ML estimates for known or invented materials.

We ran ML-r2SCAN meta-GGA on HfB2 on InP(001) and found that its interfacial energy per unit area (γ_int) is 1.56 J m⁻². We ran ML-HSE06 hybrid DFT on rhombohedral Mg13Se7S6 (No. 166) and found that its predicted electronic band gap is 2.97 eV. When a F dopant on a S site in monoclinic K4PbLa6S12 (No. 12) is calculated with an ML model of the study of a defect (r2SCAN+rVV10, against HSE06's band edges) (remark: further charges may be stable), the defect formation energy (DFE) with EF at the center of the band gap, under defect-favoring growth conditions is 0.63 eV. When monoclinic YbGeSbO5 (No. 9) is calculated with ML-r2SCAN+rVV10, the incompressibility is 87 GPa. When Cs2Rb3Cr10Fe5O40 (Cc) is calculated with ML-r2SCAN+U, the effective hole mass is 16.8 m0. When cubic ScAl3(111)/cubic AlP(110) is calculated with ML-r2SCAN+rVV10 (remark: this method failed a lab check), the separation work is 1.39 J m⁻². When a N dopant on an O site in orthorhombic Sr2GeO4 (No. 33) is calculated with ML-r2SCAN with HSE06 band edges (remark: further charges may be stable), the (0/−) acceptor level above the valence band is 2.67 eV. When a (121)-oriented surface of orthorhombic Sr3In2As4 (No. 58) (from the bulk band edges) is calculated with ML-HSE06 hybrid DFT, the IP is 3.81 eV. When the junction between InxAl1−xAs (x = 0.6875) and ZnTe on a (001) CdSe0.875Te0.125 substrate is calculated with ML-HSE06 with spin–orbit coupling (remark: this method failed a lab check), the CBO (second layer − the first layer) is 1.15 eV. When a F dopant on an O site in trigonal Sr6Y3Nb3Pb2O20 (No. 156) is calculated with ML-r2SCAN with HSE06 band edges (remark: further charges may be stable), the (+/0) donor level above the valence band is 3.34 eV. We ran ML-r2SCAN meta-GGA on a (01-12)-oriented surface of rhombohedral TiCo2Fe5 (No. 160) and found that its surface formation energy is 2.55 J m⁻². When a (010)-oriented surface of orthorhombic AlSCl (No. 31) is calculated with ML-r2SCAN+rVV10, the IP is 7.73 eV. We ran an ML model of a learned potential on amorphous Ge50Si7Se43 and found that its specific mass is 4.48 g cm⁻³. When tetragonal TaAl2B2 (No. 139) is calculated with ML-r2SCAN meta-GGA, the incompressibility is 198 GPa. We ran ML-r2SCAN meta-GGA on tetragonal HfTi2AlC (No. 123) and found that its heat of formation is -0.61 eV/atom. When non-crystalline SiAlOxNy (Si:Al = 74:26, O:N = 80:20) is calculated with ML-r2SCAN+rVV10 (remark: a learned potential made the glass), the Young's modulus E is 112 GPa.